Surrogate-model predictions

| formula | functional | remark | result |
|---|---|---|---|
| P6/mmm TaB2(10-11) on Pca21 ZrO2(110) | estimated r2SCAN+rVV10 | this method failed a lab check: work of separation | work of interfacial separation 1.55 J/m^2 |
| Ca(100)/hexagonal La(0001) junction | estimated r2SCAN+rVV10 | - | work of interfacial separation 1.25 J/m^2 |
| Ce(111)/rock salt-type CaO(110) interface | estimated r2SCAN+rVV10 | this method failed a lab check: a work of adhesion's change between two substrates | work of separation (WoS) 1.8 J/m^2 |
| As(0001)/NiSb(101̄1) junction | estimated r2SCAN+rVV10 | - | work of interfacial separation 1.18 J/m^2 |
| RbO(011)/ferroelectric orthorhombic HfO₂(210) junction | estimated r2SCAN+rVV10 | - | work of interfacial separation 1.4 J/m^2 |
| Pd(100)/P₂O₅(100) junction | estimated r2SCAN+rVV10 | this method failed a lab check: work of separation | work of interfacial separation 0.37 J/m^2 |
| NbRh₃(110)/LiO(0001) junction | estimated r2SCAN+rVV10 | this method failed a lab check: work of separation | work of interfacial separation 4.73 J/m^2 |
| P63/mmc PdTe(10-10) on P63/mmc Ti3Al(0001) | estimated r2SCAN+rVV10 | - | work of interfacial separation 2.63 J/m^2 |
| TaSe₃(102̄)/Nb(110) junction | estimated r2SCAN+rVV10 | - | work of interfacial separation 2.73 J/m^2 |
| Fm-3m PtIn2(110) on R-3m CsICl2(01-12) | estimated r2SCAN+rVV10 | this method failed a lab check: work of separation | work of interfacial separation 0.62 J/m^2 |
| NiSb₂(101)/PbSe(100) junction | estimated r2SCAN+rVV10 | this method failed a lab check: work of separation | work of interfacial separation 0.67 J/m^2 |
| ScPt₃(100)/NdB₃O₆(101̄) junction | estimated r2SCAN+rVV10 | this method failed a lab check: work of separation | work of interfacial separation 1.21 J/m^2 |
| ThSe(100)/WC(112̄0) junction | estimated r2SCAN+rVV10 | - | work of interfacial separation 2.77 J/m^2 |
| Zr(0001)/GeO₂(110) (rutile type) interface | estimated r2SCAN+rVV10 | this method failed a lab check: a work of adhesion's change between two substrates | work of separation (WoS) 3.15 J/m^2 |
| Pm-3m RuAl(110) on P-3m1 SrMg2As2(10-11) | estimated r2SCAN+rVV10 | this method failed a lab check: work of separation | work of interfacial separation 1.55 J/m^2 |
| LaZn(111)/OsSb₂(110) junction | estimated r2SCAN+rVV10 | this method failed a lab check: work of separation | work of interfacial separation 2.49 J/m^2 |